Machine-learning estimates, not calculations

compound	symmetry	case	functional	result
3C-SiC	-	-4 state of Cd(C) diffusing via V(C)	estimated HSE06	kinetic barrier to long-range diffusion 4.84 eV
TiO2	I41/amd	interstitial arsenic diffusion, anatase, charge -1	ML-predicted r2SCAN	migration barrier 1.24 eV
zinc-blende InP	-	C substituting In and migrating via a In vacancy with charge -2	estimated HSE06	migration barrier 3.18 eV
bixbyite Sc2O3	-	As interstitial carrying total charge +1	ML-r2SCAN	migration barrier 1.26 eV
MgO	Fm-3m	Nb in interstitial configuration in the +2 charge state, rock-salt	ML-HSE06	migration energy 1.35 eV
TaC	Fm-3m	Ni_Ta–V_Ta complex, rock-salt	estimated r2SCAN	migration barrier 4 eV
orthorhombic Si2N2O	-	Ta interstitial carrying total charge 0	ML-estimated r2SCAN	rate-limiting migration barrier 0.98 eV
bixbyite Y2O3	-	W_Y–V_Y complex [-2]	surrogate r2SCAN	energy barrier for diffusion (excluding formation) 3.16 eV
In2O3	Ia-3	Ga(i) in the +1 charge state, bixbyite	estimated HSE06	migration enthalpy 1.05 eV
GaP	F-43m	mobile interstitial W carrying total charge +1, zinc-blende	estimated r2SCAN	migration barrier 1.19 eV
Al2O3	R-3c	vacancy-mediated rhenium diffusion, corundum, on Al's site, paired with a vacancy of Al, charge -2	surrogate r2SCAN	kinetic barrier to long-range diffusion 3.02 eV
GaN	P63mc	O in interstitial configuration in the -2 charge state, wurtzite	ML-r2SCAN	hopping barrier for long-range diffusion 1.62 eV
Si	Fd-3m	Ti migration by the vacancy mechanism, diamond-cubic, on Si's site, paired with a vacancy of Si, charge -2	surrogate HSE06	migration enthalpy 1.89 eV
ZnS	F-43m	migration of interstitial Sn, zinc-blende, charge +1	ML-r2SCAN	activation energy for migration 0.82 eV
zinc-blende ZnTe	-	interstitially diffusing P carrying total charge +1	estimated r2SCAN	kinetic barrier to long-range diffusion 0.53 eV
ZrO2	-	Mo_Zr–V_Zr pair, q = -2, monoclinic	ML-predicted HSE06	migration enthalpy 3.15 eV